ML-DFT (r2SCAN) gives PdZn on Ge(110) an interface energy of 0.8 J/m².
ML-DFT (r2SCAN) predicts that Gd on InP(110) has an interface energy of -3.7 J/m².